Estimates for ideal, clean interfaces

orthorhombic HfSi(001)/cubic ZnS(111)A interface; ML-r²SCAN+rVV10 (remark: this method failed a lab check: work of separation); work of separation: 1.3 J/m²
C2/m TaTe2(20-1) on Pnma Ni2Ge(100); ML-r²SCAN+rVV10; work of separation: 1.09 J/m²